Estimated by a model fitted to DFT

At the ML-r²SCAN+rVV10 level, Ta (110) [Im-3m] on top of NbGe2 (10-10) [P6222] shows a work of separation of 3.72 J/m². According to ML-r²SCAN+rVV10, P6/mmm VB2(10-12) on P4/mmm TiAl(001) has a work of separation of 5.59 J/m². At the ML-r²SCAN+rVV10 level, Pm-3m YAg(110) on Pm-3m Cu3Au(111) shows a work of separation of 2.73 J/m². At the ML-r²SCAN+rVV10 level, GaSb (111)B [F-43m] on top of WSe2 (0001) [P63/mmc] shows a work of separation of 0.28 J/m². According to ML-r²SCAN+rVV10, Pm-3m LiTl(111) on P63/mmc Nb4AlC3(0001) has a work of separation of 2.47 J/m². According to ML-r²SCAN+rVV10, P-6m2 WN(10-10) on F-43m InAs(100) (remark: this method failed a lab check: work of separation) has a work of separation of 0.55 J/m². At the ML-r²SCAN+rVV10 level, CuAlSe2 (110) [I-42d] on top of AlP (110) [F-43m] shows a work of separation of 1.73 J/m². According to ML-r²SCAN+rVV10, CuInSe2 (101) [I-42d] on top of CdGeAs2 (101) [I-42d] has a work of separation of 0.5 J/m².